Machine-learning estimates, not calculations

At the ML-HSE06 level, the Re_Hf substitutional defect as a nearest neighbour of a vacancy left by a missing O atom in monoclinic HfO2 (remark: shallow levels aren't counted) shows a transition level above valence band (0/-1) of 4.48 eV.
At the ML-predicted HSE06 level, Ti substituting for Si with the Zn-on-C substitution as its nearest neighbour in 4H-SiC shows a stabilization energy of the pair in Ti_Si(0) + Zn_C(0) → Ti_Si–Zn_C(0) of 0.98 eV.